Ti₉C₃S₃N₂ (P4/mmm) by ML-r2SCAN meta-GGA -> real part ε_1 of the complex permittivity for 633 nm light -5.0
Ga2(CN2)3 (R-3c), (11-20) surface by ML-r2SCAN meta-GGA -> predicted electronic band gap of the surface 1.87 eV